Machine-learning estimates, not calculations

* hexagonal vanadium diboride (10-11) on top of hexagonal tantalum diboride (0001): ML-r2SCAN+rVV10 ideal work of separation (W<sub>sep</sub>) 4.91 J/m^2
* interface between yttrium(0001) and Sr-terminated strontium hafnate (101): ML-r2SCAN+rVV10 (remark: this method failed a lab check: a work of adhesion's change between two substrates) separation work 1.4 J/m^2
* WC-type zirconium monotelluride (10-10) on top of monoclinic Ni<sub>3</sub>Sn<sub>4</sub>(100): ML-r2SCAN+rVV10 ideal work of separation (W<sub>sep</sub>) 1.37 J/m^2
* rhombohedral NaScO<sub>2</sub>(0001) on top of triclinic CaGe<sub>2</sub>O<sub>5</sub>(10-1): ML-r2SCAN+rVV10 ideal work of separation (W<sub>sep</sub>) 0.71 J/m^2
* β′-NbRu(101) on top of rhombohedral SrNiF<sub>6</sub>(11-20): ML-r2SCAN+rVV10 (remark: this method failed a lab check: work of separation) ideal work of separation (W<sub>sep</sub>) 4.75 J/m^2
* cubic TiW(100) [bcc (100)] on top of hexagonal dysprosium(0001): ML-r2SCAN+rVV10 ideal work of separation (W<sub>sep</sub>) 3.03 J/m^2
* orthorhombic platinum silicide (101) on top of tetragonal Ir<sub>3</sub>Si(110): ML-r2SCAN+rVV10 ideal work of separation (W<sub>sep</sub>) 4.26 J/m^2
* tantalum nitride (10-10) (P-62m) on top of hexagonal boron nitride (0001): ML-r2SCAN+rVV10 (remark: this method failed a lab check: work of separation) ideal work of separation (W<sub>sep</sub>) 0.77 J/m^2
* B1 sodium iodide (100) on top of sodalite-type tetracalcium trialuminate (100): ML-r2SCAN+rVV10 ideal work of separation (W<sub>sep</sub>) 0.61 J/m^2
* cubic indium arsenide (110) on top of tetragonal Cu<sub>2</sub>CdSiTe<sub>4</sub>(110): ML-r2SCAN+rVV10 ideal work of separation (W<sub>sep</sub>) 0.71 J/m^2
* orthorhombic yttrium monosilicide (001) on top of L12 VRh<sub>3</sub>(110): ML-r2SCAN+rVV10 ideal work of separation (W<sub>sep</sub>) 4.11 J/m^2
* hexagonal cadmium(10-10) on top of orthorhombic germanium selenide (100): ML-r2SCAN+rVV10 (remark: this method failed a lab check: work of separation) ideal work of separation (W<sub>sep</sub>) 0.59 J/m^2